Surrogate-model predictions for real and hypothetical materials (not simulated directly).

ML-r2SCAN+rVV10 run on PtSnSe4 (C2/m) finished: predicted VBM–CBM gap = 0.6 eV
ML-r2SCAN meta-GGA run on KNb6Se8 (P-6) finished: predicted VBM–CBM gap = 0.0 eV